Y2Sr2NaAsS4 [C2/m, no. 12], Y_{Sr} by ML-HSE06 (remark: further charges may be stable) → transition level above valence band (0/-1) 1.63 eV
Al4PdRh3 [P4/mmm, no. 123] by ML-r²SCAN → plasma frequency 4.90 eV
TaPt2B [P-3m1] by ML-r²SCAN → shear modulus 67 GPa
Na10HgAl11O22 [Cm], (010) surface by ML-r²SCAN → surface energy 1.24 J/m2
β-Al0.75In0.5Ga0.75O3/β-Al1.25In0.5Ga0.25O3 on β-Ga2O3(001) by an ML model of a dielectric-dependent hybrid+SOC (remark: this method failed a lab check) → hole barrier from the first layer into the second 0.22 eV
CrB on F-terminated diamond(110) by ML-r2SCAN with HSE06 band edges (remark: this method failed a lab check) → electron barrier 1.05 eV
Y5Sc2Nb21Si7Ge14Ir21 [Immm, no. 71] by ML-r²SCAN → bulk modulus 203 GPa
Cu3Ga3Te4Se2 [Fmm2, no. 42] by ML-r2SCAN+rVV10 → estimated band gap 0.39 eV